Approximate values from a learned model (not first-principles results).

monoclinic Cs$_{5}$LiNb$_{5}$S$_{2}$O$_{19}$ (#6) by ML-r2SCANh (remark: without LO-TO splitting) -> highest zone-center phonon 1100 cm-1
LaP (P63mc), Fe on La's site by an ML model of the study of a defect (r2SCAN, against HSE06's band edges) (remark: further charges may be stable) -> defect's formation energy in mid-gap, under the growth that favours it 2.67 eV
Ti4Co2Ni3 (C2/m), neutral Ti vacancy, Ti-rich by ML-DFT (r2SCAN) -> formation energy 2.25 eV
monoclinic C$_{4}$H$_{12}$AgNS$_{5}$ (#9) by ML-r2SCAN+rVV10 -> bulk modulus 12.9 GPa
Au(111) on ThO2(110) (fluorite structure) by ML-r2SCAN+rVV10 with HSE06 band edges -> electron barrier 4.31 eV
triclinic FeV(AsO$_{4}$)$_{2}$F$_{2}$ (#2) by ML-r2SCAN+U (remark: without LO-TO splitting) -> highest zone-center phonon 980 cm-1
CuVHfTe4 (Imma) by ML-DFT (r2SCAN) (remark: without LO-TO splitting) -> highest zone-center phonon 218 cm-1
S dissolved in Co (hcp) at 500 K by ML-DFT (r2SCAN) -> free energy of segregation to grain boundaries -0.98 eV
Ni3In (Pm-3m), Ni and In on each other's sites, charge: 0 by ML-DFT (r2SCAN) -> energy to exchange two nearby atoms 0.95 eV
hexagonal Ho$_{3}$Ge$_{4}$Si (#190) by ML-DFT (r2SCAN) -> shear modulus 54 GPa
tetragonal AgBe2GaO4 (I-42m), scandium substitutional on silver by ML-r2SCAN with HSE06 band edges (remark: further charges may be stable) -> transition level above valence band (+1/0) 2.81 eV
monoclinic In$_{3}$Ga$_{3}$TePdS$_{12}$ (#5) by ML-r2SCAN and r2SCAN+rVV10 -> electronic permittivity 7.80
β-Al$_{1.25}$Ga$_{0.75}$O$_{3}$/β-Al$_{0.75}$Ga$_{1.25}$O$_{3}$ heterojunction, pseudomorphic on β-Al$_{1.5}$Ga$_{0.5}$O$_{3}$(001) by an ML model of a dielectric-dependent hybrid+SOC (remark: this method failed a lab check) -> electron barrier from the first layer into the second -0.53 eV
monoclinic Sr$_{2}$La$_{4}$Nb$_{3}$Sb$_{3}$O$_{22}$ (#4) by ML-hybrid DFT (HSE06) -> estimated band gap 3.01 eV
tetragonal Ca$_{2}$AgGaTe$_{4}$(110) (#121) by ML-DFT (r2SCAN) -> surface energy 0.30 J/m2
amorphous 84.3SiO2-14.2TiO2-1.5Nb2O5 (mol%) by ML-r2SCAN with HSE06's shift (remark: a learned potential made the glass; this method failed a lab check) -> estimated Tauc gap 5.05 eV